Surrogate-model predictions

crystal & symmetry & system & method & result \\
\hline
zinc-blende Si$_{0.5}$Ge$_{0.5}$ & - & $\mathrm{I_{Si}}$–$\mathrm{Zn_{Ge}}$ complex, alloy with ordered site occupancy & estimated DFT-HSE06 & pair binding energy for $\mathrm{I_{Si}}^{3+}$ + $\mathrm{Zn_{Ge}}^{2-}$ -> ($\mathrm{I_{Si}}$–$\mathrm{Zn_{Ge}}$)$^{+}$ (positive = bound) 2.35 eV \\
sinoite (disilicon dinitride oxide) & - & $\mathrm{V_{N}}$–$\mathrm{Cu_{i}}$ complex & estimated DFT-HSE06 & pair binding energy for $\mathrm{V_{N}}^{0}$ + $\mathrm{Cu_{i}}^{+}$ -> ($\mathrm{V_{N}}$–$\mathrm{Cu_{i}}$)$^{+}$ (positive = bound) 1.57 eV \\
β-silicon nitride & - & $\mathrm{Si_{N}}$–$\mathrm{Sn_{Si}}$ complex & ML-DFT-HSE06 & pair binding energy for n-type limit, E$_F$ = E$_c$ (positive = bound) 0.51 eV \\
HfSiO4 & I41/amd & F on O's site next to interstitial N & ML-DFT-HSE06 & pair binding energy for neutral pair from neutral constituents (positive = bound) 4.47 eV \\
o-hafnium oxide & Pca2$_1$ & $\mathrm{In_{Hf}}$–$\mathrm{Sc_{Hf}}$ complex & ML-predicted DFT-HSE06 & pair binding energy for $\mathrm{In_{Hf}}^{+}$ + $\mathrm{Sc_{Hf}}^{+}$ -> ($\mathrm{In_{Hf}}$–$\mathrm{Sc_{Hf}}$)$^{2+}$ (positive = bound) 0.71 eV \\
wurtzite gallium nitride & P6$_3$mc & interstitial H atom adjacent to an interstitial vanadium atom & estimated DFT-HSE06 & pair binding energy for $\mathrm{H_{i}}^{+}$ + $\mathrm{vanadium_{i}}^{+}$ -> ($\mathrm{H_{i}}$–$\mathrm{vanadium_{i}}$)$^{2+}$ (positive = bound) 0.66 eV \\
hexagonal boron nitride & - & $\mathrm{Li_{B}}$–$\mathrm{Mg_{B}}$ complex & ML-estimated DFT-HSE06 & pair binding energy for $\mathrm{Li_{B}}^{2-}$ + $\mathrm{Mg_{B}}^{-}$ -> ($\mathrm{Li_{B}}$–$\mathrm{Mg_{B}}$)$^{3-}$ (positive = bound) -1.4 eV \\
α-Al2O3 & R-3c & Hf on Al's site next to interstitial Cu & ML-DFT-HSE06 & pair binding energy for $\mathrm{Hf_{Al}}^{+}$ + $\mathrm{Cu_{i}}^{+}$ -> ($\mathrm{Hf_{Al}}$–$\mathrm{Cu_{i}}$)$^{2+}$ (positive = bound) -0.07 eV \\
beta-gallium oxide & C2/m & $\mathrm{Ge_{Ga}}$–$\mathrm{C_{i}}$ complex & ML-DFT-HSE06 & pair binding energy for n-type limit, E$_F$ = E$_c$ (positive = bound) 0.18 eV \\
silicon-I & - & $\mathrm{Se_{Si}}$–$\mathrm{Na_{i}}$ complex & ML-estimated DFT-HSE06 & pair binding energy for $\mathrm{Se_{Si}}^{0}$ + $\mathrm{Na_{i}}^{+}$ -> ($\mathrm{Se_{Si}}$–$\mathrm{Na_{i}}$)$^{+}$ (positive = bound) 0.48 eV \\
InGaZnO$_4$ (IGZO) & P2/m & $\mathrm{Re_{Zn}}$–$\mathrm{Ta_{In}}$ complex, alloy with ordered site occupancy & ML-predicted DFT-HSE06 & pair binding energy for $\mathrm{Re_{Zn}}^{3+}$ + $\mathrm{Ta_{In}}^{2+}$ -> ($\mathrm{Re_{Zn}}$–$\mathrm{Ta_{In}}$)$^{5+}$ (positive = bound) -1.46 eV \\
4H-silicon carbide & - & $\mathrm{O_{Si}}$–$\mathrm{N_{i}}$ complex & ML-DFT-HSE06 & pair binding energy for neutral pair from neutral constituents (positive = bound) 2.88 eV \\
2H-aluminum nitride & - & $\mathrm{C_{N}}$–$\mathrm{Na_{i}}$ complex & ML-estimated DFT-HSE06 & pair binding energy for $\mathrm{C_{N}}^{-}$ + $\mathrm{Na_{i}}^{+}$ -> ($\mathrm{C_{N}}$–$\mathrm{Na_{i}}$)$^{0}$ (positive = bound) 0.91 eV \\
2H-tungsten diselenide & P6$_3$/mmc & $\mathrm{P_{Se}}$–$\mathrm{Li_{i}}$ complex & surrogate DFT-HSE06 & pair binding energy for $\mathrm{P_{Se}}^{-}$ + $\mathrm{Li_{i}}^{+}$ -> ($\mathrm{P_{Se}}$–$\mathrm{Li_{i}}$)$^{0}$ (positive = bound) 0.57 eV \\
zinc-blende gallium arsenide & - & $\mathrm{B_{Ga}}$–$\mathrm{Nb_{Ga}}$ complex & surrogate DFT-HSE06 & pair binding energy for $\mathrm{B_{Ga}}^{0}$ + $\mathrm{Nb_{Ga}}^{0}$ -> ($\mathrm{B_{Ga}}$–$\mathrm{Nb_{Ga}}$)$^{0}$ (positive = bound) 0.07 eV \\
rock-salt magnesium oxide & - & $\mathrm{P_{Mg}}$–$\mathrm{Mn_{i}}$ complex & estimated DFT-HSE06 & pair binding energy for $\mathrm{P_{Mg}}^{+}$ + $\mathrm{Mn_{i}}^{0}$ -> ($\mathrm{P_{Mg}}$–$\mathrm{Mn_{i}}$)$^{+}$ (positive = bound) 1.83 eV \\
anatase (titanium dioxide) & - & $\mathrm{Cu_{i}}$–$\mathrm{Li_{i}}$ complex & ML-estimated DFT-HSE06 & pair binding energy for neutral pair from neutral constituents (positive = bound) 0.04 eV \\
rhombohedral perovskite lanthanum aluminate & - & $\mathrm{Cd_{Al}}$–$\mathrm{V_{Al}}$ complex & surrogate DFT-HSE06 & pair binding energy for n-type limit, E$_F$ = E$_c$ (positive = bound) -0.38 eV \\
germanium-I & - & $\mathrm{Cl_{Ge}}$–$\mathrm{Y_{Ge}}$ complex & surrogate DFT-HSE06 & pair binding energy for p-type limit, E$_F$ = E$_v$ (positive = bound) 1.9 eV \\
α-quartz silica & P3$_2$21 & $\mathrm{Ge_{Si}}$–$\mathrm{Fe_{i}}$ complex & ML-estimated DFT-HSE06 & pair binding energy for $\mathrm{Ge_{Si}}^{0}$ + $\mathrm{Fe_{i}}^{0}$ -> ($\mathrm{Ge_{Si}}$–$\mathrm{Fe_{i}}$)$^{0}$ (positive = bound) 0.49 eV \\
bixbyite In2O3 & Ia-3 & C on In's site next to a vacancy of In & surrogate DFT-HSE06 & pair binding energy for Fermi level at the host's own trapped hole's level (positive = bound) 0.76 eV \\
wurtzite zinc oxide & P6$_3$mc & $\mathrm{C_{O}}$–$\mathrm{In_{Zn}}$ complex & ML-predicted DFT-HSE06 & pair binding energy for $\mathrm{C_{O}}^{4+}$ + $\mathrm{In_{Zn}}^{+}$ -> ($\mathrm{C_{O}}$–$\mathrm{In_{Zn}}$)$^{5+}$ (positive = bound) -1.47 eV \\
hexagonal La2O3 & P-3m1 & P on O's site next to Ti on La's site & surrogate DFT-HSE06 & pair binding energy for E$_F$ = E$_v$ + E$_g$/2 (positive = bound) 1.17 eV \\
fluorite calcium fluoride & - & $\mathrm{Sn_{Ca}}$–$\mathrm{Ta_{Ca}}$ complex & ML-DFT-HSE06 & pair binding energy for $\mathrm{Sn_{Ca}}^{0}$ + $\mathrm{Ta_{Ca}}^{+}$ -> ($\mathrm{Sn_{Ca}}$–$\mathrm{Ta_{Ca}}$)$^{+}$ (positive = bound) 0.58 eV \\
bixbyite scandium oxide & - & $\mathrm{S_{O}}$–$\mathrm{Sb_{Sc}}$ complex & ML-estimated DFT-HSE06 & pair binding energy for $\mathrm{S_{O}}^{0}$ + $\mathrm{Sb_{Sc}}^{0}$ -> ($\mathrm{S_{O}}$–$\mathrm{Sb_{Sc}}$)$^{0}$ (positive = bound) 0.66 eV \\
wurtzite beryllium oxide & P6$_3$mc & $\mathrm{Na_{Be}}$–$\mathrm{Ti_{Be}}$ complex & estimated DFT-HSE06 & pair binding energy for $\mathrm{Na_{Be}}^{-}$ + $\mathrm{Ti_{Be}}^{2+}$ -> ($\mathrm{Na_{Be}}$–$\mathrm{Ti_{Be}}$)$^{+}$ (positive = bound) 1.48 eV \\
cubic zinc selenide & - & $\mathrm{In_{Zn}}$–$\mathrm{Sn_{Zn}}$ complex & ML-estimated DFT-HSE06 & pair binding energy for $\mathrm{In_{Zn}}^{+}$ + $\mathrm{Sn_{Zn}}^{0}$ -> ($\mathrm{In_{Zn}}$–$\mathrm{Sn_{Zn}}$)$^{+}$ (positive = bound) 0.17 eV \\
romarchite (tin monoxide) & - & $\mathrm{Cd_{Sn}}$–$\mathrm{O_{i}}$ complex & ML-predicted DFT-HSE06 & pair binding energy for $\mathrm{Cd_{Sn}}^{0}$ + $\mathrm{O_{i}}^{0}$ -> ($\mathrm{Cd_{Sn}}$–$\mathrm{O_{i}}$)$^{0}$ (positive = bound) 0.24 eV \\
ordered Hf$_{0.5}$Zr$_{0.5}$O$_2$ & Pc & $\mathrm{In_{Zr}}$–$\mathrm{Zr_{i}}$ complex, alloy with ordered site occupancy & ML-predicted DFT-HSE06 & pair binding energy for $\mathrm{In_{Zr}}^{-}$ + $\mathrm{Zr_{i}}^{-}$ -> ($\mathrm{In_{Zr}}$–$\mathrm{Zr_{i}}$)$^{2-}$ (positive = bound) 0.36 eV \\
zinc-blende ZnS & F-43m & Al on Zn's site next to Ba on Zn's site & surrogate DFT-HSE06 & pair binding energy for neutral pair from neutral constituents (positive = bound) 0.15 eV \\
zinc-blende gallium phosphide & - & $\mathrm{S_{P}}$–$\mathrm{V_{P}}$ complex & estimated DFT-HSE06 & pair binding energy for $\mathrm{S_{P}}^{+}$ + $\mathrm{V_{P}}^{-}$ -> ($\mathrm{S_{P}}$–$\mathrm{V_{P}}$)$^{0}$ (positive = bound) 0.59 eV \\